formula, symmetry, system, functional, remark, result
Ti2GaN(10-10)/LiI(110) interface, -, -, ML-r²SCAN+rVV10 with HSE06 band edges, this method failed a lab check, n-type barrier height 2.07 eV
tetragonal GaPt3, I4/mcm, -, ML-DFT-r2SCAN, -, Drude plasma frequency 3.52 eV
triclinic FeTlFrCl4, P-1, -, ML-DFT-HSE06, -, estimated band gap Eg 3.60 eV
cubic Rh5InS8, F-43m, (100) face, ML-r²SCAN+rVV10, -, vacuum work function 5.18 eV
a-Ta6Ge11As24Se59 (at.%), -, -, ML-DFT-HSE06, a learned potential made the glass, estimated bandgap without tail states 2.19 eV
rhombohedral Au4Cu4Mg6HfY, R3m, -, ML-DFT-r2SCAN, -, Drude plasma frequency 4.25 eV
Re3Lu on amorphous Al2O3, -, -, ML-DFT-r2SCAN, a learned potential made the glass, work of adhesion Wad for rigid separation 2.90 J/m²
Fm-3m LiCl(100) on Pnma YF3(111), -, -, ML-r²SCAN+rVV10 with HSE06 band edges, -, VBO (film relative to the substrate) 2.80 eV
Li3P(10-11)/SnWO4(010) interface, -, -, ML-r²SCAN+rVV10 with HSE06 band edges, -, VBO (film relative to the substrate) 1.03 eV
orthorhombic PtYGe2, Immm, "point defect V_{Ge} (q = 0), Ge-rich regime", ML-DFT-r2SCAN, -, formation enthalpy 1.40 eV
P-4m2 InGaP2(100) [zincblende (110)] on Fm-3m KBr(100), -, -, ML-r²SCAN+rVV10, this method failed a lab check, work of separation W_sep 0.23 J/m²
crystalline Mo3TaN4/a-SiO2 gate stack, -, -, ML-DFT-r2SCAN, a learned potential made the glass, work of adhesion Wad for rigid separation 0.95 J/m²
monoclinic Hf3ZnC2Bi, C2, -, ML-DFT (LDA), -, bulk elastic modulus 132 GPa
orthorhombic In5Au3Zr2, Ibam, -, ML-DFT-r2SCAN, -, bulk resistivity at room temperature 52 μΩ cm
NaBaAsSe3, P-3, "neutral Na vacancy, Na-rich", ML-DFT-r2SCAN, -, formation enthalpy 3.30 eV
orthorhombic PdK2P2S6, Pnma, T/K = 300, ML-DFT-r2SCAN, -, lattice thermal conductivity κ_pure of isotopically pure material 0.60 W/m-K
AsCuPdS3, P212121, -, ML-DFT-r2SCAN, -, average electron effective mass 0.75 m_0
orthorhombic Ti7Hf2Ge3N8, Pnnm, (001) face, ML-DFT-r2SCAN, -, γ_surf 1.11 J/m²
Sr2TiO(PO4)2, Cc, "(010) surface, from the bulk band edges", ML-DFT-r2SCAN, -, E_vac − E_VBM 7.31 eV
orthorhombic gadolinium(III) telluride, Fddd, (001) face, ML-DFT-r2SCAN, -, E_vac − E_VBM 5.24 eV
tetragonal Ag11Cu8Zn6Er2, P4/nmm, -, ML-r²SCAN+rVV10, -, bulk elastic modulus 115 GPa
monoclinic MgNiB2O6, C2/c, -, ML-r²SCAN+rVV10, -, average electron effective mass 3.6 m_0
tetragonal SnAlPd2, P4/mmm, (001) face, ML-DFT-r2SCAN, -, γ_surf 0.70 J/m²
Nb on BAs(001), -, -, ML-DFT-r2SCAN, -, interfacial energy 0.44 J/m²